Surrogate-model predictions

crystal; symmetry; system; theory; result
4H-SiC; -; N substituting for C as a nearest neighbour of a single Ga atom replacing C; ML-HSE06; defect-pair binding energy for Ga_C(-1) + N_C(+1) → Ga_C–N_C(0) 0.72 eV
bixbyite In2O3; -; Te at a site normally held by O as a nearest neighbour of Sr at a site normally held by In; estimated HSE06; fixed-charge binding energy (q = +1) 1.34 eV
rock-salt MgO; -; complex of an extra Ni atom between lattice sites and Sc on the Mg sublattice at nearest-neighbour separation; ML-predicted HSE06; binding energy of the pair in charge state +2 -0.46 eV
β-Si3N4; -; Ga_Si-Zr_Si complex; surrogate HSE06; binding energy (positive if they attract) (Ga_Si(-1) + Zr_Si(0) → Ga_Si–Zr_Si(-1)) -0.03 eV
diamond-cubic Ge; Fd-3m; complex of the O_Ge substitutional defect and the N interstitial at nearest-neighbour separation; ML-HSE06; neutral binding energy 1.9 eV
monoclinic Ga2O3; -; Cl on O's site next to Y on Ga's site; ML-HSE06; binding energy for all-neutral constituents -0.15 eV
wurtzite AlN; -; nearest-neighbour configuration of Ba at a site normally held by Al and substitutional As on the N site; estimated HSE06; binding energy associated with As_N(0) + Ba_Al(-1) → As_N–Ba_Al(-1) 0.01 eV
rhombohedral LaAlO3; -; In on the La site next to Sc in place of one Al atom; estimated HSE06; binding energy of the pair in charge state 0 0.21 eV
HfZrO4; Pc; C replacing a Hf atom next to La at a Hf site, an ordered alloy; estimated HSE06; charge-conserving binding energy for C_Hf(+2) + La_Hf(+1) → C_Hf–La_Hf(+3) 1.16 eV
monoclinic ZrO2; P21/c; Hf on Zr's site next to interstitial Na; ML-estimated HSE06; binding energy associated with Hf_Zr(0) + Na_i(+1) → Hf_Zr–Na_i(+1) 0.03 eV
diamond cubic Si; Fd-3m; complex of a Cu interstitial and interstitial N; surrogate HSE06; reaction energy gain for Cu_i(+1) + N_i(+1) → Cu_i–N_i(+2) 0.27 eV
bulk 2H-MoS2; -; Ti_Mo-O_i pair; surrogate HSE06; binding energy of the pair in charge state 0 0.45 eV